Estimated by a model fitted to DFT

Compound & Symmetry & Case & Theory & Remark & Result \\
\hline
baddeleyite-type HfO2 & - & nearest-neighbor pair of an extra, interstitial Be atom and Sc replacing a Hf atom & ML-estimated HSE06 & - & pair binding energy (Sc_Hf(-1) + Be_i(+2) → Sc_Hf–Be_i(+1)) 0.88 eV \\
wurtzite AlN & P63mc & Cl on the N site paired with a H_i interstitial & ML-estimated HSE06 & - & equilibrium binding energy at mid-gap 0.87 eV \\
monoclinic Ga2O3 & - & As_Ga-C_O pair & ML-estimated HSE06 & - & binding energy (positive if they attract) (between neutral defects) 1.74 eV \\
corundum (Al2O3) & - & Be on Al's site next to N on O's site & estimated HSE06 & shallow levels aren't counted & depth of the +2/+1 level below the CBM 6.13 eV \\